# Approximate values from a learned model for possibly hypothetical materials

ML-r²SCAN gives O4 Pu1 Yb1 [R-3m, #166] a valence-band separation E$_{v1}$ − E$_{v2}$ within the VBM spin channel of 0.098 eV.
ML-r2SCAN+rVV10 shifted to the HSE06 gap predicts that Sc$_2$CAt$_2$ [P$\bar{3}$m1] has an estimated absorption onset relative to the band gap of 0.838 eV.
ML-r2SCAN+rVV10 predicts that NaSr2AcS4 [P2/m] has an energy separation between the two highest valence bands of 0.007 eV.
ML-r2SCAN + SOC gives K3Na3Mg5Sn3Te2Se12 [C2/c] a spin splitting ΔE$_{VB}$ of 0.00 meV.
ML-r²SCAN predicts that a-Al$_{15}$Ti$_{78}$Zr$_7$ (remark: a learned potential made the glass) has an average coordination number of 12.1.
ML-r2SCAN shifted to the HSE06 gap predicts that Sr$_2$BiRhO$_6$ [C2/m] has an ideal PCE at 0.5 μm absorber thickness (direct transitions only) of 24.7 %.
ML-r²SCAN gives Lu3InO6 [Ia-3] a zero-point energy of 58.2 meV per atom.
ML-r2SCAN+U gives Ra$_2$LaZnO$_6$ [Fm$\bar{3}$m] a phonon contribution to the Helmholtz free energy (T = 50 K) of 40.0 meV per atom.